crystal & space group & system & method & remark & result \\
\hline
Pt$_{2}$TiO$_{6}$ & P-1 & - & ML-HSE06 hybrid DFT & - & index of refraction 2.58 \\
Lu$_{2}$Fe$_{3}$O$_{7}$ & P6$_{3}$/mmc & - & ML-r2SCAN meta-GGA & - & mean sound velocity v$_{m}$ 3.41 km/s \\
La$_{2}$MoRu$_{3}$ & Cmmm & - & ML-r2SCAN meta-GGA & - & bulk/shear modulus ratio 3.89 \\
amorphous Ta$_{0.9}$Mg$_{0.1}$O$_{2.35}$ & - & - & ML-r²SCAN+rVV10 & a learned potential made the glass & mean cation coordination number 5.60 \\
SrIn$_{2}$Te$_{2}$Se$_{2}$ & Cccm & - & ML-r²SCAN+rVV10 & - & valence band DOS mass 1.33 m_0 \\
Li$_{4}$HfTe$_{4}$ & I-42m & at a temperature of 300 K & ML-r2SCAN meta-GGA & - & κ$_{L}$,c 1.65 W/(m K) \\
Sr$_{7}$CaLa$_{16}$Au$_{8}$ & P6$_{3}$mc & - & ML-r2SCAN meta-GGA & - & interband imaginary permittivity ε″ at 0.5 eV 75 \\
La$_{11}$Pd$_{4}$Ag$_{9}$ & Cmmm & - & ML-r2SCAN meta-GGA & - & interband imaginary permittivity ε″ at 5 eV 6.18 \\
KBPb$_{4}$Se$_{2}$O$_{14}$ & P4/ncc & - & ML-r2SCAN meta-GGA & - & c$_{V}$(298 K) 0.327 J/g·K \\
Sr$_{5}$Sn$_{15}$Te$_{12}$S$_{8}$ & R3 & - & ML-r²SCAN+rVV10 shifted to the HSE06 gap & - & Δn(λ → ∞) 0.246 \\
Ag$_{2}$NiGeS$_{4}$ & I-4 & - & ML-r2SCAN meta-GGA & - & elastic tensor component C$_{44}$ 20.9 GPa \\
ZrF$_{4}$ & I4/mmm & - & ML-HSE06 hybrid DFT & - & index of refraction 1.573 \\
Cd$_{5}$AsSe$_{4}$ & Immm & - & ML-r2SCAN meta-GGA & - & minimum reflectance of the dip 22.6 % \\
Ba$_{6}$ScCr(BO$_{3}$)$_{6}$ & R-3 & at a temperature of 300 K & ML-r²SCAN+U & - & frequency ω at which the normalized cumulative κ$_{L}$ reaches 90% 134 cm⁻¹ \\
BaPbBr$_{6}$ & Pm & - & ML-r²SCAN+rVV10 & - & m$_{e}$* (DOS) 0.69 m_0 \\
TiVMo$_{2}$ & Fm-3m & - & ML-r2SCAN meta-GGA & - & electronic density of states at the Fermi level N(E$_{F}$) 1.13 per eV per atom \\